TiO2(100) [P42/mnm]/cubic AgBr(100) heterointerface
functional: ML-r²SCAN+rVV10 with HSE06 band edges
barrier height for holes going from TiO2 to AgBr: -2.3 eV

YMg2Au [Cmcm, No. 63], Mg_Y–Y_Mg double antisite, charge: 0
functional: ML-r2SCAN meta-GGA
formation energy of a pair of neighbouring anti-site defects: 1.1 eV

KO [C2/c]
functional: ML-GW (G0W0 from HSE06)
estimated bandgap: 6.2 eV

hexagonal WS2(0001)/tetragonal CuGaS2(110) heterointerface, fit 3
functional: ML-r²SCAN+rVV10 with HSE06 band edges
barrier height for holes going from WS2 to CuGaS2: 0.6 eV

crystalline PdC gate electrode on a-ZrO2
functional: ML-r2SCAN meta-GGA
remark: a learned potential made the glass; this method failed a lab check
effective work function (EWF): 4.3 eV

HfO2-Nb2O5-TiO2 glass (molar ratio 52.1:21.2:26.7)
functional: ML-r2SCAN meta-GGA
remark: a learned potential made the glass
total dielectric constant (electronic + ionic): 22

boron phosphide [F-43m, No. 216], (110) face, from the bulk band edges
functional: ML-HSE06 hybrid DFT
valence band maximum below the vacuum level: 5.9 eV

CsAsO3 [C2/c, No. 15]
functional: ML-r2SCAN meta-GGA
hole mass: 15 mₑ

P42/mnm MgSb2O6(001) on P42/m PdS(110)
functional: ML-r²SCAN+rVV10 with HSE06 band edges
barrier height for holes going from MgSb2O6 to PdS: -1.4 eV

Cs3Lu3Cd4Si2S14 [C2], (100) surface
functional: ML-r²SCAN+rVV10
surface energy γ: 0.5 J/m²

Cu in the Ti matrix (T = 800 K)
functional: ML-r2SCAN meta-GGA
GB segregation free energy: -0.4 eV

LaSc2Zn9N9 [P213]
functional: ML-r2SCAN meta-GGA
ε_elec from r2SCAN: 7.7

UMoCl6 [C2/m, No. 12]
functional: ML-r²SCAN+U+rVV10
hole mass: 10 mₑ

H-terminated diamond(001) covered by LaGe
functional: ML-r²SCAN with HSE06 band edges
remark: this method failed a lab check
n-type barrier height: 3.4 eV

Si0.79Mg0.21O1.05N0.49 glass
functional: ML-r2SCAN meta-GGA
remark: a learned potential made the glass
total dielectric constant (electronic + ionic): 6.7

In0.8125Ga0.1875As/In0.5625Ga0.4375As0.75P0.25 on InP(001)
functional: ML-HSE06 with spin–orbit coupling
remark: this method failed a lab check
barrier height for holes going from In0.8125Ga0.1875As to In0.5625Ga0.4375As0.75P0.25: 0.2 eV

Na3AlTe3 [C2/m, No. 12]
functional: ML-r²SCAN+rVV10
E_f: -0.9 eV per atom

Sc3Ga5O12 [Ia-3d, No. 230]
functional: ML-HSE06 hybrid DFT
electronic part of the relative permittivity (εel): 3.9

MnGaSe [Pca21, No. 29]
functional: ML-r2SCAN meta-GGA
estimated bandgap: 0.0 eV

TiAl(101) on Li2CO3(001) (zabuyelite structure)
functional: ML-r²SCAN+rVV10 with HSE06 band edges
n-type barrier height: 2.9 eV

Pt2Ag2Cu [P6/mmm, No. 191], (10-12) face
functional: ML-r2SCAN meta-GGA
NH3 adsorption energy (r2SCAN): -0.9 eV

rhombohedral SmSI(0001)/cubic C(110) junction
functional: ML-r²SCAN+rVV10
remark: this method failed a lab check
W_sep: 0.2 J/m²

Ca6GaN5 [P63/mcm, No. 193], neutral N-site vacancy, N-rich
functional: ML-r2SCAN meta-GGA
E_form: 1.4 eV

Cs2TlYbI6 [Fm-3m, No. 225]
functional: ML-r2SCAN meta-GGA
estimated bandgap: 0.1 eV

Ce3AlTe6 [Cmc21]
functional: ML-r2SCAN meta-GGA
estimated bandgap: 0.6 eV

Er2Ni2In [P4/mbm, No. 127]
functional: ML-r2SCAN meta-GGA
electron-phonon resistivity at 300 K: 28 μΩ cm

Ca6As2Te3 [I4/mmm]
functional: ML-r²SCAN+rVV10
hole mass: 0.7 mₑ

P-3m1 MgCl2(0001) on C2/c Y2SiO5(10-1)
functional: ML-r²SCAN+rVV10 with HSE06 band edges
barrier height for holes going from MgCl2 to Y2SiO5: -1.3 eV

S in the Rh matrix (T = 600 K)
functional: ML-r2SCAN meta-GGA
GB segregation free energy: -1.6 eV

glassy Cu63Ba37
functional: ML-r2SCAN meta-GGA
remark: a learned potential made the glass
formation energy: 0.0 eV per atom

Zr2Ni on InGaP2(001)
functional: ML-r2SCAN meta-GGA
interface energy per unit area: -1.2 J/m²

Th4SbTe3 [P2/c, No. 13]
functional: ML-r2SCAN meta-GGA
K0: 79 GPa